Surrogate-model predictions for materials that may not exist (not calculations).

Task: estimate the ML-r2SCAN+U+rVV10 result for rubidium indium titanium bromide (RbIn2TiBr6) in P-1.
Answer: hole effective mass m_p* 2.87 m0

Task: estimate the ML-r2SCAN result for As4 Si2 Sr3 in C2/c.
Answer: hole effective mass m_p* 0.88 m0

Task: estimate the ML-r2SCAN+rVV10 result for lithium mercury americium chloride (LiHg2AmCl8) in P-1.
Answer: hole effective mass m_p* 7.1 m0

Task: estimate the ML-r2SCAN result for lanthanum titanium oxide (LaTi3O7) in P21/m.
Answer: hole effective mass m_p* 12.2 m0